Predictions of a model fitted to DFT for possibly hypothetical materials (not first-principles results).

ML-r²SCAN+rVV10 run on orthorhombic PbO(100) on a TiO2(100) [P4_2/mnm] substrate, coincidence cell 3 (remark: this method failed a lab check) finished: work of separation = 0.27 J/m²
ML-r²SCAN+rVV10 run on CoPtTe4 (space group #2), (101) slab finished: surface energy = 0.49 J/m2
ML-DFT-r2SCAN run on HfZrZnPd (space group #162), (0001) slab finished: work function = 3.82 eV
ML-DFT-HSE06 run on Ca3MgTe4 (space group #65), (131) slab, from the bulk band edges finished: ionization potential = 4.96 eV
ML-r²SCAN+rVV10 run on 1L ZrSe2 in contact with Ni(110) finished: unrelaxed work of separation = 1.60 J/m²
ML-DFT-r2SCAN run on BaZnSe2 (space group #58), (100) slab finished: ionization potential = 5.06 eV
ML-r²SCAN and r²SCAN+rVV10 run on Pb2Te5 (space group P1) finished: static dielectric constant = 96
ML-r²SCAN+rVV10 run on CrScBi (space group #139), (001) slab finished: work function = 3.79 eV